Compound	Method	Electron barrier [eV]
Ni(111) on LaScO3(010) (orthorhombic perovskite structure)	ML-r2SCAN+rVV10 with HSE06 band edges	3.24
Ir(111) in contact with BaO-terminated BaZrO3(001)	ML-r2SCAN+rVV10 with HSE06 band edges	2.52
Pt3Sn(111) in contact with LaInO3(100)	ML-r2SCAN+rVV10 with HSE06 band edges	2.03
Cd(0001) in contact with KCl(001)	ML-r2SCAN+rVV10 with HSE06 band edges	2.77
Cu(111) in contact with BeO(11−20)	ML-r2SCAN+rVV10 with HSE06 band edges	5.15
Au(111) in contact with AlN(11−20)	ML-r2SCAN+rVV10 with HSE06 band edges	3.31
CoAl(110) in contact with AlF3(01−12)	ML-r2SCAN+rVV10 with HSE06 band edges	2.27
Ir(111) on LiCl(110) (rock salt structure)	ML-r2SCAN+rVV10 with HSE06 band edges	4.38
V(110) in contact with BaF2(110)	ML-r2SCAN+rVV10 with HSE06 band edges	2.16
Ta(110) on LiCl(110) (rock salt structure)	ML-r2SCAN+rVV10 with HSE06 band edges	3.00
Ir(001) in contact with Ta2O5(100)	ML-r2SCAN+rVV10 with HSE06 band edges	1.53
Pb(111) in contact with ZnF2(110)	ML-r2SCAN+rVV10 with HSE06 band edges	0.63
Ni(001) in contact with ZnO(11−20)	ML-r2SCAN+rVV10 with HSE06 band edges	0.16
Pd(111) in contact with Nb2O5(100)	ML-r2SCAN+rVV10 with HSE06 band edges	0.64
Pt(001) in contact with InTaO4(−111)	ML-r2SCAN+rVV10 with HSE06 band edges	2.57
Bi(0001) in contact with Sr-terminated SrZrO3(101)	ML-r2SCAN+rVV10 with HSE06 band edges	2.92
Ni(001) on Li3PO4(010) (lithiophosphate structure)	ML-r2SCAN+rVV10 with HSE06 band edges	4.11
Cr(110) in contact with CaO(110)	ML-r2SCAN+rVV10 with HSE06 band edges	1.52
Zr(0001) in contact with WO3(001)	ML-r2SCAN+rVV10 with HSE06 band edges	0.06
Pb(111) in contact with CaTiO3(100)	ML-r2SCAN+rVV10 with HSE06 band edges	0.23
Ru(0001) in contact with LiYF4(112)	ML-r2SCAN+rVV10 with HSE06 band edges	4.23
TiN(001) in contact with LaGaO3(100)	ML-r2SCAN+rVV10 with HSE06 band edges	1.27
Fe(110) in contact with Sn-terminated CaSnO3(010)	ML-r2SCAN+rVV10 with HSE06 band edges	1.05
Sb(0001) in contact with polar orthorhombic hafnia-type ZrO2(210)	ML-r2SCAN+rVV10 with HSE06 band edges	2.46